Estimates for ideal, clean interfaces

Task: estimate the surrogate r2SCAN+rVV10 result for the ScAlO3(100) (Pnma)/In2O3(110) (Ia-3) interface.
Answer: work of separation 2 J m-2

Q: What does surrogate r2SCAN+rVV10 give for F-43m GaP(110) on Fm-3m KBr(100)?
A: The work of separation is 0.2 J m-2.

Q: What does surrogate r2SCAN+rVV10 give for Pt(001) on WC-ended W2C(110) (ζ-Fe2N structure) (remark: this method has passed no lab check, and failed one on pairs that react)?
A: The work of separation is 4.8 J m-2.

Q: What does surrogate r2SCAN+rVV10 give for the Cs2P3(111) (Fmmm)/AgCuS(100) (Cmcm) interface?
A: The work of separation is 0.5 J m-2.

Q: What does surrogate r2SCAN+rVV10 give for the Mg(10-11) (P6_3/mmc)/RuB2(100) (Pmmn) interface?
A: The work of separation is 2.7 J m-2.

Task: estimate the surrogate r2SCAN+rVV10 result for the Ni2In3(10-10) (P-3m1)/AuZn(111) (Pm-3m) interface.
Answer: work of separation 2.4 J m-2

Task: estimate the surrogate r2SCAN+rVV10 result for Cmcm VB(010) on P6/mmm ScB2(10-11).
Answer: work of separation 4.6 J m-2

Q: What does surrogate r2SCAN+rVV10 give for the LiC(112) (Immm)/Rb2O(110) (Fm-3m) interface?
A: The work of separation is 0.7 J m-2.

Task: estimate the surrogate r2SCAN+rVV10 result for Cmcm HfSi2(021) on P63/mmc Tl(10-10).
Answer: work of separation 1.1 J m-2

Task: estimate the surrogate r2SCAN+rVV10 result for the Ac(111) (Fm-3m)/Al2O3(100) (C2/m) interface (remark: this method failed a lab check: work of separation).
Answer: work of separation 0.6 J m-2

Q: What does surrogate r2SCAN+rVV10 give for the Nb(110) (Im-3m)/Zr2N2S(0001) (P6_3/mmc) interface (remark: this method failed a lab check: work of separation)?
A: The work of separation is 3.3 J m-2.

Q: What does surrogate r2SCAN+rVV10 give for R-3m NaYS2(10-14) on Fd-3m ZnGa2O4(110)?
A: The work of separation is 1.2 J m-2.

Q: What does surrogate r2SCAN+rVV10 give for the V(100) (Im-3m)/ZrOS(100) (P2_13) interface (remark: this method failed a lab check: work of separation)?
A: The work of separation is 2.9 J m-2.

Task: estimate the surrogate r2SCAN+rVV10 result for the LaRu2(110) (Fd-3m)/YNiSb(110) (F-43m) interface (remark: this method failed a lab check: work of separation).
Answer: work of separation 2.5 J m-2

Task: estimate the surrogate r2SCAN+rVV10 result for F-43m CdTe(111)B on Fd-3m C(111).
Answer: work of separation 2.2 J m-2

Task: estimate the surrogate r2SCAN+rVV10 result for the Pd(110) (Fm-3m)/InI(010) (Cmcm) interface (remark: this method failed a lab check: work of separation).
Answer: work of separation 1.9 J m-2

Q: What does surrogate r2SCAN+rVV10 give for the Co(10-10) (P6_3/mmc)/Sn(110) (I4_1/amd) interface?
A: The work of separation is 2.7 J m-2.

Task: estimate the surrogate r2SCAN+rVV10 result for the NbIr(101) (P4/mmm)/TiO2(110) (P4_2/mnm) interface (remark: this method failed a lab check: work of separation).
Answer: work of separation 2.3 J m-2

Q: What does surrogate r2SCAN+rVV10 give for the WB2(0001) (P6_3/mmc)/Ta2GaC(0001) (P6_3/mmc) interface?
A: The work of separation is 6.7 J m-2.

Task: estimate the surrogate r2SCAN+rVV10 result for the ZrTe5(010) (Cmcm)/Th2N2Te(101) (I4/mmm) interface (remark: this method failed a lab check: work of separation).
Answer: work of separation 0.5 J m-2

Q: What does surrogate r2SCAN+rVV10 give for the ZrN(100) (Fm-3m)/PdCu3(110) (Pm-3m) interface?
A: The work of separation is 2.4 J m-2.

Task: estimate the surrogate r2SCAN+rVV10 result for the Cu(110) (Fm-3m)/BaZnF4(010) (Cmc2_1) interface (remark: this method failed a lab check: work of separation).
Answer: work of separation 0.5 J m-2

Q: What does surrogate r2SCAN+rVV10 give for the TmTl(110) (Pm-3m)/Pb(110) (Fm-3m) interface?
A: The work of separation is 1.4 J m-2.

Task: estimate the surrogate r2SCAN+rVV10 result for Fd-3m LiGa(111) on Cmcm HfGe2(001).
Answer: work of separation 1.2 J m-2

Task: estimate the surrogate r2SCAN+rVV10 result for Fm-3m NbN(100) on R-3m Ti8C5(01-12).
Answer: work of separation 4.3 J m-2

Task: estimate the surrogate r2SCAN+rVV10 result for the Ni3S2(21-31) (R32)/Zr9S2(101) (I4_1/amd) interface.
Answer: work of separation 3 J m-2

Q: What does surrogate r2SCAN+rVV10 give for CuPd(110) on SiC(11−20) (4H structure) (remark: this method failed its lab check)?
A: The work of separation is 3.1 J m-2.

Q: What does surrogate r2SCAN+rVV10 give for the LaBi(100) (Fm-3m)/BaNiO3(10-10) (P6_3/mmc) interface (remark: this method failed a lab check: work of separation)?
A: The work of separation is 1.3 J m-2.

Task: estimate the surrogate r2SCAN+rVV10 result for the ScSi(010) (Cmcm)/YPt2(100) (Fd-3m) interface.
Answer: work of separation 2.9 J m-2

Task: estimate the surrogate r2SCAN+rVV10 result for the SrSn(001) (Cmcm)/Ba3V2O8(0001) (R-3m) interface (remark: this method failed a lab check: work of separation).
Answer: work of separation 0.5 J m-2

Q: What does surrogate r2SCAN+rVV10 give for I4/mmm NbGa3(001) on P63/mmc TiSe(10-10)?
A: The work of separation is 1.5 J m-2.

Task: estimate the surrogate r2SCAN+rVV10 result for the Zr5Al3C(10-11) (P6_3/mcm)/Y4C5(010) (Pbam) interface.
Answer: work of separation 3 J m-2